A machine-learned model estimated all of the following values to approximate the stated functional; they are not calculations or measurements. Some random noise has been added.

The value we adopt for the ML-HSE06 hybrid DFT E_bind (neutral defects, positive if bound) of O_i–H_i in cubic ZnSe is about 2.9 eV.
The short answer is that the ML-HSE06 hybrid DFT E_bind (isolated defects minus complex) for neutral pair from neutral constituents for a Ti–Zn defect pair (Tiᵢ–Zn_Ga) in alpha-gallium mononitride is 4.40 eV.
For a vacancy of In next to Mg on Zn's site in InGaZnO4 (P2/m, an ordered alloy), the binding energy of the complex (positive if bound) for neutral defects expected from ML-HSE06 hybrid DFT is -0.1 eV.
System: a substitutional silicon impurity at the phosphorus site adjacent to a gallium-site vacancy in zinc-blende GaP; functional: ML-HSE06 hybrid DFT; binding energy (positive if they attract) (between neutral defects): 1.9 eV.
